The numbers that follow are not calculations or measurements: all are machine-learned estimates of what the specified method would give. Some random noise has been added.

Applied to one Sb atom in place of a host Si atom located at the Si(001)/Hf boundary (remark: an idealized interface), ML-DFT (r2SCAN) gives the segregation energy as -0.8 eV.
For the binding energy (positive if they attract) (between neutral defects) for Cu on Ge's site next to Sb on Ge's site in zinc-blende SiGe (F-43m, an ordered alloy), the ML-hybrid DFT (HSE06) value is about 0.9 eV.
Density functional theory with ML-hybrid DFT (HSE06) puts the E_bind (neutral defects, positive if bound) for a Co_{i}-Mn_{i} pair in wurtzite aluminium nitride (P63mc, No. 186) at 1.2 eV.
Note on the W–P complex (Wᵢ–P_O) in zircon-type ZrSiO₄: E_bind (positive = bound) for neutral pair from neutral constituents with ML-hybrid DFT (HSE06) is 5.0 eV.
ML-DFT (r2SCAN) predicts the interfacial segregation energy for LaGe (relaxed from COD 7222537) on Si(110) with Ge on a host lattice site at the interface (remark: an idealized interface) to be -0.5 eV.
What does ML-hybrid DFT (HSE06) give for the interstitial trapping energy of diamond-cubic Ge (Fd-3m) containing a single Au interstitial attached to the vacancy-dopant cluster Bi3V (remark: all defects neutral)? about 2.11 eV.
Checked the ML-r2SCAN+rVV10 relaxed work of separation (cost per unit area of detaching the film, with the impurity on the more favourable face) for the Mo(110)/TaN-terminated Ta2N(11-21) (ε-Fe2N type) junction incorporating Cl impurities at 1.2e15 cm⁻² (remark: this method has passed no lab check, and failed one on pairs that react) and got 1.4 J/m2.
The ML-hybrid DFT (HSE06) data give the binding energy (positive if they attract) (between neutral defects) for a Te substitutional on P neighboring an interstitial Ru atom in zinc-blende GaP as 0.05 eV.
Next is La_{Zr}-Na_{i} in HfO4Zr (Pc, no. 7, alloy in an ordered configuration), where ML-hybrid DFT (HSE06) puts the binding energy (positive if they attract) (between neutral defects) at 5.02 eV.
At the ML-DFT (r2SCAN) level, the relaxed film-substrate work of separation for TiN(001)/Mo-terminated Mo3Si(110) (A15 type) with F impurities at 5.0e14 cm⁻² between film and substrate (remark: not checked against measurements) is 0.9 J/m2.
Method: ML-hybrid DFT (HSE06); property: pair binding energy for neutral defects (positive = bound); structure: interstitial Nb next to interstitial S in Cu2O (Pn-3m); value: about 3.42 eV.
Within the ML-r2SCAN+rVV10 approximation, the relaxed work of separation (impurity left on the energetically preferred surface) for the Ga(010)/ZrO2(110) (polar orthorhombic hafnia structure) interface after the addition of 4.5 atoms of Mg per square nanometre (remark: this method failed a lab check: a work of adhesion's change between two substrates) takes the value 1.7 J/m2.
Here the binding energy of the complex (energy cost of separating the pair) for neutral defects for the complex formed by zinc-site vanadium and oxygen-site chlorine in wurtzite zinc oxide is given by ML-hybrid DFT (HSE06) as -0.2 eV.
System: one Al atom in place of a host Si atom at the Tm/SiGe(001) interface (remark: an idealized interface); functional: ML-DFT (r2SCAN); dopant segregation energy (best interface site relative to the semiconductor interior, negative if the interface is preferred): about -1.04 eV.
The predicted association energy for neutral defects (> 0 is attractive) for the beryllium–chromium complex (Be_{Ge}–Crᵢ) in Ge (germanium), using ML-hybrid DFT (HSE06), is 1.9 eV.
